| Crystal | Symmetry | Theory | Remark | Estimated bandgap energy [eV] |
|---|---|---|---|---|
| TlMoO3Cl | P1 | ML-HSE | - | 3.41 |
| CsK2Na6Li3Br12 | R3 | ML-DD-RSH-CAM with spin-orbit coupling | - | 7.31 |
| Sr24Zr3TcO31Cl | P4mm | ML-HSE | - | 2.49 |
| PdCu3F8 | C222 | ML-HSE | - | 3.10 |
| SSe | I-43m | ML-HSE | - | 2.29 |
| Mg2TaAlN4 | P21 | ML-HSE | - | 4.64 |
| weberite-type TaDy3O7 | C222_1 | ML-HSE | 4f levels left out | 5.13 |
| Mg6CrVO8 | P4/mmm | ML-HSE | - | 0.44 |
| K2Si15AgTePtSe3 | Imm2 | ML-HSE | - | 0.00 |
| ordered Cd0.5Zn0.5Te0.5Se0.5 | Cc | ML-HSE | - | 1.75 |
| Ge5Bi3TeSeS7 | C2/m | ML-HSE | - | 0.00 |
| GaBe2RbTe4 | I-42m | ML-HSE06+D3 | - | 1.68 |
| ordered Hf0.5Zr0.5WO5 | R32 | ML-GW (G0W0 from r2SCAN) | - | 5.99 |
| RbLuMgSe3 | Cmcm | ML-HSE | - | 3.34 |
| VSc3Na4O8 | R-3m | ML-HSE | - | 3.05 |
| Tc2As | P63/mmc | ML-HSE | - | 0.00 |